Estimated by a model fitted to DFT

W_Si bound to a nearest-neighbour Si vacancy in fluorite-type CoSi2 was studied in surrogate r2SCAN, where its migration barrier equals 2.16 eV. Substitutional indium on the carbon sublattice paired with substitutional magnesium on the carbon sublattice in 3C-SiC in F-43m was studied in ML-predicted HSE06, where its pair binding energy (In_C(+1) + Mg_C(+1) → In_C–Mg_C(+2)) equals 1.57 eV. A complex of Cd replacing a Ga atom and the O vacancy in β-Ga2O3 in C2/m was studied in estimated HSE06, where its equilibrium binding energy at mid-gap equals 1.31 eV. Within ML-predicted HSE06, a vacancy of N next to interstitial Ga in wurtzite GaN (remark: shallow levels aren't counted) is found to have a thermodynamic +2/+1 level above the valence band of 2.4 eV. Within estimated HSE06, a vacancy on the Si site paired with a Mn_i interstitial in Si-I is found to have an energy lowering upon pairing, v_Si(0) + Mn_i(+1) → v_Si–Mn_i(+1) of 2.51 eV. C on the O site next to Sn on the Si site in hafnon (HfSiO4) was studied in ML-HSE06, where its binding energy for E_F pinned at mid-gap equals 0.85 eV. Ga substituting for Si next to a Cr interstitial in α-quartz SiO2 in P3221 was studied in surrogate HSE06, where its binding energy for E_F pinned at mid-gap equals 1.49 eV. Se substituting for O as a nearest neighbour of substitutional C on the O site in baddeleyite (ZrO2) was studied in estimated HSE06, where its complex binding energy with E_F at the conduction band's bottom equals 0.18 eV. Within ML-estimated HSE06, Lu at a site normally held by Zn and a vacancy on the Zn sublattice on neighbouring sites in wurtzite ZnO in P63mc is found to have an association energy for Lu_Zn(+1) + v_Zn(0) → Lu_Zn–v_Zn(+1) of 0.48 eV. Within surrogate r2SCAN, the interstitial W atom in charge state +1 in θ-Al2O3 is found to have a migration barrier of 0.8 eV. Substitutional Cd on the Ga sublattice next to Te substituting for As in zinc-blende GaAs was studied in estimated HSE06, where its charge-neutral pair binding energy equals 1.78 eV. Within estimated HSE06, the Zr_In-O_i complex in InGaZnO4 in P2/m (an ordered alloy) (remark: shallow levels aren't counted) is found to have a +2/+1 level, VBM-referenced of 0.29 eV.